Every entry in this file is a machine-learned estimate of what the listed functional would return, not a calculated or measured result. Some random noise has been added.

Going by ML-predicted r2SCAN, the segregation energy (dopant energy at the best interface site minus that inside the semiconductor) for the Mn_i defect at the boundary between Si(111) and a film of Y5Ge3 (remark: an idealized interface) should be -2.0 eV.
If you need the dopant segregation energy (best interface site relative to the semiconductor interior, negative if the interface is preferred) for an extra Ag atom between lattice sites at an interface site in the Ag3Sn/Si(001) stack (remark: an idealized interface), ML-predicted r2SCAN gives about -2.27 eV.
The ML-predicted r2SCAN+rVV10 number for the relaxed work of separation of the Ni(111)/AlF3(11-20) (rhombohedral trifluoride structure) junction incorporating 2.9e14 atoms/cm² of O (remark: this method failed a lab check: a work of adhesion's change between two substrates) is 0.6 J/m².
Modelling Mg substituting for Si at the Si(111) face beneath a layer of PdCoO2 (remark: an idealized interface) with ML-predicted r2SCAN, one finds that the bulk-to-interface transfer energy (dopant energy at the best interface site minus that in the semiconductor) is -2.4 eV.
